Estimates for ideal, clean interfaces

Sc<sub>2</sub>C(0001) [P-3m1]/BaI<sub>2</sub>(001) [Pnma] interface by surrogate r2SCAN+rVV10 (remark: this method failed a lab check: work of separation) → interface separation energy 0.8 J/m²
Tl(0001) on ZnF2(110) (rutile structure) by surrogate r2SCAN+rVV10 (remark: this method failed a lab check: a work of adhesion's change between two substrates) → work of interfacial separation per unit area 0.52 J/m²